Estimated by a model fitted to DFT

[ML-predicted HSE06] monoclinic hafnia (space group P2₁/c), Br_{O}-Si_{O}: pairing energy (energy released on pairing) for Br_{O} (q = -1) + Si_{O} (q = -2) → (Br_{O}–Si_{O}) (q = -3) = 0.67 eV
[ML-estimated HSE06] 4H-silicon carbide, Sc_{Si}-Feᵢ: pairing energy (energy released on pairing) for Sc_{Si} (q = 0) + Feᵢ (q = +1) → (Sc_{Si}–Feᵢ) (q = +1) = 1.43 eV
[surrogate HSE06] zinc-blende ZnS (space group F-43m), complex of a B-on-Zn substitution and a Mg-on-Zn substitution (remark: shallow levels aren't counted): trap depth Ec − Et (1-/1+) = 0.21 eV
[estimated HSE06] alpha-Al2O3 (space group R-3c), Li on Al's site next to Li on Al's site (remark: shallow levels aren't counted): trap depth Ec − Et (1-/0) = 6.6 eV